Surrogate-model predictions

1. Fd-3m ZrW2(110) on P-4m2 CdZnTe2(100) [zincblende (110)]: surrogate r2SCAN+rVV10 (remark: this method failed a lab check: work of separation) work of separation W_sep 2.3 J/m^2